ML-r2SCAN with hybrid band edges predicts that an a-Y₀.₉Tm₀.₁O₁.₅/GaN stack (remark: a learned potential made the glass; this method failed a lab check; 4f levels left out) has an E_c(insulator) - E_c(semiconductor) of 1.32 eV.
ML-r²SCAN predicts that a Ba₂SiO₄(110) slab (space group Pbam, No. 55) (from the bulk band edges) has an ionization energy of 3.07 eV.
ML-HSE06 + spin-orbit coupling predicts that the GaSb₀.₆₂₅As₀.₃₇₅/In₀.₃₁₂₅Al₀.₆₈₇₅As₀.₅₆₂₅Sb₀.₄₃₇₅ interface, strained to Ge₀.₉₆₈₇₅Sn₀.₀₃₁₂₅ (001) (remark: this method failed a lab check) has an E_v(first layer) - E_v(second layer) of 0.38 eV.
ML-r²SCAN predicts that Mg₅Re₃O₁₈N (space group P6₃cm, No. 185) has a hole effective mass m_h* of 18.7 mₑ.
ML-HSE06 predicts that LaBa₂F₆ (space group I4mm, No. 107) has an estimated band gap of 0.26 eV.
ML-r²SCAN predicts that La4CuSb (space group Pmmn) has an estimated band gap of 0.00 eV.
ML-r2SCAN+rVV10 gives amorphous Hf93Si7 oxide (remark: a learned potential made the glass) a dens. of 9.03 g/cm^3.
ML-r²SCAN predicts that Nb₁₆ZnBa₇O₄₈ (space group Pm, No. 6) has an estimated band gap of 2.81 eV.
ML-r²SCAN gives Zr₃O₇ (space group P2₁/m, No. 11) a bulk modulus K of 157 GPa.
ML-HSE06 + spin-orbit coupling gives the Ge/In₀.₃₁₂₅Al₀.₃₁₂₅Ga₀.₃₇₅P interface, strained to Al₀.₆₈₇₅Ga₀.₃₁₂₅P (001) (remark: this method failed a lab check) an E_v(first layer) - E_v(second layer) of 1.33 eV.
ML-RPBE predicts that an AlCu₂Si₃(111) slab (space group Pn3̄m, No. 224) has a DFT-RPBE CO adsorption energy of -0.41 eV.
ML-r²SCAN predicts that a-SiHfCaAlOxNy (Si:Hf:Ca:Al = 36:28:19:17, O:N = 94:6) (remark: a learned potential made the glass) has a zero-frequency dielectric constant of 10.1.
ML-r²SCAN predicts that the (102) surface of Bi3O7 (space group P-4n2) has an E_ads of NH₃ (r2SCAN) of -1.37 eV.
ML-r2SCAN with HSE06 band edges predicts that P on Te's site in CoGeTe (space group Pbca) (in the growth that favours it most) (remark: further charges may be stable) has a formation energy (E_F = E_g/2) of 0.83 eV.
ML-r2SCAN+U predicts that Ac3Ni2MnO9 (space group P-3m1) has a ΔE_f of -2.68 eV per atom.
an ML model of a dielectric-dependent hybrid + spin-orbit coupling gives PbTiO3/CaTiO3 on SrTiO3(001) (remark: this method failed a lab check) an E_c(second layer) - E_c(first layer) of 0.30 eV.
ML-r²SCAN predicts that W₃V on top of a-SiO₂ (remark: a learned potential made the glass) has a rigid work of separation of 2.04 J m-2.
ML-r2SCAN with HSE06 band edges predicts that S replacing F (SF) in Bi₂CaSe₂F₄ (space group I4/mmm, No. 139) (in the growth that favours it most) (remark: further charges may be stable) has a formation energy (E_F = E_g/2) of 1.81 eV.
ML-r²SCAN gives the (001) surface of Ba2MgZnSb4 (space group I-4m2) a surface energy γ of 0.58 J m-2.
ML-r2SCAN+rVV10 gives Sn₅AlNa (space group P2₁, No. 4) a lattice contribution to the thermal conductivity at 300 K (directional average, single isotope per element, r2SCAN + BTE) of 1.20 W/m-K.
ML-r2SCAN+rVV10 predicts that a-In₄₄Lu₂₀Se₃₆ (remark: a learned potential made the glass) has a per-atom formation energy of -0.74 eV per atom.
ML-HSE06 + spin-orbit coupling predicts that the Al₀.₁₂₅In₀.₈₇₅As/In₀.₅₆₂₅Al₀.₄₃₇₅As₀.₅P₀.₅ interface, strained to InP (001) (remark: this method failed a lab check) has an E_v(first layer) - E_v(second layer) of 0.42 eV.
ML-GGA-PBEsol predicts that RhMg (space group Fd3̄m, No. 227) has a resistivity ρ at 300 K of 9.2 uOhm cm.
ML-r²SCAN gives Ga₂ZnO₄ (space group Fd3̄m, No. 227) an orientation-averaged linear expansion coefficient α(300 K) of 6.6 10⁻⁶/K.
ML-r2SCAN with HSE06 band edges predicts that Ni3Sb on diamond(111) (remark: this method failed a lab check) has an E_c − E_F at the interface of 4.19 eV.
ML-HSE06 + spin-orbit coupling gives the AlSb₀.₁₈₇₅As₀.₈₁₂₅/In₀.₃₇₅Ga₀.₆₂₅As₀.₆₈₇₅Sb₀.₃₁₂₅ interface, strained to GaAs (001) (remark: this method failed a lab check) an E_v(first layer) - E_v(second layer) of -0.81 eV.
ML-r²SCAN predicts that TbZn3 (space group Pnma) has a plasma energy ħω_p of 3.62 eV.
ML-HSE06 gives HgSbPo (space group P4/nmm, No. 129) an estimated band gap of 0.00 eV.
ML-r2SCAN with HSE06's shift predicts that amorphous W89La11 oxynitride with 75% N (remark: a learned potential made the glass; this method failed a lab check) has an estimated Tauc gap energy E_T of 2.77 eV.
ML-r2SCAN with HSE06's shift predicts that a-Ge₄₉S₂₅Sb₆Se₂₀ (remark: a learned potential made the glass; this method failed a lab check) has an estimated Tauc gap energy E_T of 0.72 eV.
ML-r²SCAN predicts that Pt₃Ca on top of a-Al₂O₃ (remark: a learned potential made the glass; this method failed a lab check) has a gate electrode EWF of 3.94 eV.
ML-r²SCAN gives dilute-limit Se incorporation in bcc Nb an enthalpy of solution from the pure element of -0.81 eV.